Within ML-r2SCAN, NaBiS2 (Ccc2, #37) is found to have an estimated band gap of 1.4 eV. Within ML-r2SCAN+U, Rb4As2O7 (C2/m, #12) is found to have an estimated band gap of 4.1 eV. Mn8V8CoNi7MoRu7 (C2/m, #12) was studied in ML-r2SCAN, where its estimated band gap equals 0.0 eV. Within ML-r2SCAN+rVV10, Sc2Te2S (C2/c) is found to have an estimated band gap of 0.5 eV.